Estimates, from a fitted model

For each compound: ML-estimated thermal conductivity [W/(m K)]; ML-estimated Debye temperature θ_D [K]; ML-estimated average atomic volume [Å³ per atom]; ML-estimated bulk modulus [GPa]; ML-estimated formation enthalpy [eV/atom]
Co0.03Cu0.97Br, 1.2, 170, 23.4, 38, -0.53
Ga3Fe5O12, 8, 590, 10.47, 190, -1.90
RbLu(WSe$_4$)$_2$, 1.1, 140, 28.9, 20, -0.82
FeIn$_2$O$_4$, 7.4, 410, 12.61, 160, -1.79
La$_2$Sn$_{0.9}$S$_3$Pd$_{0.1}$O$_2$, 1.7, 300, 20.3, 71, -2.39
Y$_2$Se$_3$ (yttrium sesquiselenide), 2.6, 250, 27.8, 55, -2.14
B$_{0.95}$Al$_{0.05}$, 39, 1200, 7.56, 200, -0.07
AlSbSe$_3$, 1.0, 180, 26.7, 25, -0.62